Estimated by a model fitted to DFT

ML-predicted r²SCAN+rVV10 run on hexagonal CaAgP(10-10)/hexagonal InN(0001)A stack finished: work of separation = 1.97 J/m²
ML-predicted r²SCAN+rVV10 run on cubic PdCu3(110)/hexagonal AlN(11-20) stack (remark: this method failed a lab check: work of separation) finished: work of separation = 2.09 J/m²
ML-predicted r²SCAN+rVV10 run on film of Al(001) on OsB2(210) (remark: this method has passed no lab check, and failed one on pairs that react) finished: work of separation = 2.74 J/m²
ML-predicted r²SCAN+rVV10 run on cubic HfN(100)/fluorite CaF2(110) stack (remark: this method failed a lab check: work of separation) finished: work of separation = 1.05 J/m²
ML-predicted r²SCAN+rVV10 run on P63/mmc WSe2(0001) on P63/mmc ScAl3C3(10-12) finished: work of separation = 0.7 J/m²
ML-predicted r²SCAN+rVV10 run on cubic LaCd(111)/trigonal CaMg2N2(0001) stack (remark: this method failed a lab check: work of separation) finished: work of separation = 1.25 J/m²
ML-predicted r²SCAN+rVV10 run on cubic Ni3Ge(111)/D022 NbGa3(101) stack finished: work of separation = 3.24 J/m²
ML-predicted r²SCAN+rVV10 run on P4/mmm BaNb4O6(001) on Im-3m Na(100) finished: work of separation = 1.36 J/m²